At the ML-DFT-r2SCAN level, amorphous Si40Y33Ta27 oxynitride with 20% N (remark: a learned potential made the glass) shows an estimated gap with tail states of 3.15 eV.
At the ML-DFT-r2SCAN level, a-SiMgON (25 at.% Si, 14.1 at.% Mg, 54.9 at.% O and 6.1 at.% N) (remark: a learned potential made the glass) shows an estimated gap with tail states of 3.74 eV.